Q: What does ML-r2SCAN with HSE06 band edges give for the RhGe/β-Ga2O3 (-201) contact (remark: this method failed a lab check)?
A: The φ_Bn is 0.59 eV.

Task: estimate the ML-HSE06 + SOC result for In0.6875Al0.0625Ga0.25As/ZnSe0.5Te0.5 on InP(001) (remark: this method failed a lab check).
Answer: CBM of ZnSe0.5Te0.5 relative to In0.6875Al0.0625Ga0.25As 0.96 eV